La3Sn7 on ZnS(110) by ML-r2SCAN with HSE06 band edges (remark: this method failed a lab check) => E$_{c}$ − E$_{F}$ at the interface 1.21 eV
LiPaSb$_{2}$Se$_{6}$ in R3, No. 146 by ML-hybrid DFT (HSE06) => estimated bandgap 1.73 eV
YTl$_{2}$Cr$_{3}$Fe$_{2}$F$_{19}$ in Cm, No. 8 by ML-r2SCAN+U => hole effective mass m$_{p}$* 45 m0
CoAlBr$_{5}$ in Cmcm, No. 63 by ML-r2SCAN+U and HSE06 => static ε$_{r}$ 5.38
scandium nitride (ScN) in F$\bar{4}$3m, No. 216, (100) slab, from the bulk band edges by ML-DFT (r2SCAN) => ionization potential (IP) 3.95 eV
ZnGaIO6 in P312, at 300 K by ML-r2SCAN+rVV10 => isotopically pure lattice thermal conductivity 6.4 W/mK
In$_{x}$Ga$_{1-x}$As (x = 0.3125)/Al$_{x}$Ga$_{1-x}$As (x = 0.6875) heterojunction grown on InP(001) by ML-HSE06+SOC (remark: this method failed a lab check) => CBM of Al$_{0.6875}$Ga$_{0.3125}$As relative to In$_{0.3125}$Ga$_{0.6875}$As 0.69 eV
titanium (Ti) in Im$\bar{3}$m, No. 229, isolated Cu impurity by ML-DFT (r2SCAN) => solution energy relative to the elemental solute 0.17 eV
arsenic trifluoride (AsF$_{3}$) in Pnma, No. 62, (021) slab by ML-r2SCAN+rVV10 => surface energy 0.16 J/m²
As₂Fe₂N₆Nb₂RaSSr₂Y₂(0 0 1) surface in #139 by ML-DFT (r2SCAN) => surface energy 0.45 J/m²
Au(001) deposited on GeO$_{2}$(110) (rutile structure) by ML-r2SCAN+rVV10 with HSE06 band edges => E$_{c}$ − E$_{F}$ at the interface 0.50 eV
Li$_{2}$Mg$_{2}$(SO$_{4}$)$_{3}$ in Pbcn, No. 60, $\mathrm{Cl_{O}}$ by ML-hybrid DFT (HSE06) (remark: further charges may be stable) => (0/-1) thermodynamic transition level above the valence band edge 3.97 eV
CuZn(110) deposited on SiO$_{2}$(101) (α-cristobalite structure) by ML-r2SCAN+rVV10 with HSE06 band edges => E$_{c}$ − E$_{F}$ at the interface 3.99 eV
Cs$_{3}$Ga$_{4}$Ru$_{4}$Au$_{10}$ in I4/m, No. 87 by ML-DFT (r2SCAN) => bulk modulus 56 GPa
In$_{0.1875}$Ga$_{0.8125}$As$_{0.3125}$Sb$_{0.6875}$/In$_{0.25}$Al$_{0.75}$As$_{0.6875}$Sb$_{0.3125}$ heterojunction grown on InAs(001) by ML-HSE06+SOC (remark: this method failed a lab check) => CBM of In$_{0.25}$Al$_{0.75}$As$_{0.6875}$Sb$_{0.3125}$ relative to In$_{0.1875}$Ga$_{0.8125}$As$_{0.3125}$Sb$_{0.6875}$ 0.50 eV
amorphous SiO$_{2}$/HfO$_{2}$ stack with an oxide layer whose cations are 75% scandium and 25% vanadium by ML-DFT (r2SCAN) (remark: a learned potential made the glass; this method failed a lab check; the HfO2 is largely crystalline) => V$_{t}$ shift -0.151 V
SrNiSi2 in Cmcm, neutral Ni vacancy, Ni-rich by ML-DFT (r2SCAN) => energy of formation 1.73 eV
CH$_{2}$O$_{2}$·HF in Pnma, No. 62 by ML-r2SCAN+rVV10 => shear modulus of elasticity 6.9 GPa
Sc2GaBiO6 in P21/c by ML-DFT (r2SCAN) => ε$_{∞}$ 5.28
TiS/Ge(001) interface by ML-r2SCAN with HSE06 band edges (remark: this method failed a lab check) => E$_{c}$ − E$_{F}$ at the interface 0.62 eV
TiOsAs in P$\bar{6}$2m, No. 189, Os/Ti site exchange, charge: 0 by ML-DFT (r2SCAN) => close anti-site pair energy 1.60 eV
Ba$_{5}$Sr$_{3}$Ca$_{3}$(100) slab in P$\bar{4}$3m, No. 215 by ML-DFT (r2SCAN) => E$_{vac}$ − E$_{F}$ 2.41 eV
Y4CoSn3 in Pmm2 by ML-r2SCAN, quasi-harmonic to first order => r2SCAN-calculated average linear thermal expansivity at room temperature 11.4 10⁻⁶/K
β-Al1.5In0.5O3/β-Al0.25In0.25Ga1.5O3 on β-Al0.75Ga1.25O3(−201) by an ML model of a dielectric-dependent hybrid+SOC (remark: this method failed a lab check) => CBM of β-Al$_{0.25}$In$_{0.25}$Ga$_{1.5}$O$_{3}$ relative to β-Al$_{1.5}$In$_{0.5}$O$_{3}$ -0.86 eV